All results below come from a machine-learned surrogate that estimates what the named method would give; none is a calculation or measurement. Some random noise has been added.

The surrogate HSE06 binding energy (separated minus paired, all defects neutral) for the F-on-O substitution and the Mo-on-Al substitution side by side in LaAlO3 is 0.55 eV.
In surrogate HSE06, the neutral complex binding energy associated with interstitial Co with one Ag atom in place of a host Cu atom as its nearest neighbour in Cu2O (Pn-3m) is 0.4 eV.
In this work, the pairwise binding energy for one B atom in an interstitial position and the Zr interstitial side by side in zinc-blende GaSb (remark: all defects neutral) at the surrogate HSE06 level is 1.9 eV.
In this work, the complex binding energy (sum of the two neutral formation energies minus that of the neutral pair) for a complex of a single P atom replacing Cu and a single C interstitial at nearest-neighbour separation in cuprite Cu2O at the surrogate HSE06 level is 1.9 eV.
